formula & space group & system & functional & remark & result \\
\hline
Zr & P6$_{3}$/mmc & isolated Y solute atom & ML-DFT (r2SCAN) & - & heat of solution from its element 0.35 eV \\
Ba$_{4}$HfZr$_{3}$O$_{12}$ & I4mm & Ba vacancy hopping, ion charge: 2, path: the easiest & ML-r²SCAN on a learned potential's paths & - & migration barrier 3.82 eV \\
Eu–β-Ga$_{2}$O$_{3}$(100) interface & - & - & ML-r²SCAN with HSE06 band edges & this method failed a lab check & electron barrier 0.02 eV \\
Cu$_{2}$CoScO$_{5}$ & Cmce & - & ML-r²SCAN+U & - & mean electron effective mass 2.06 m_e \\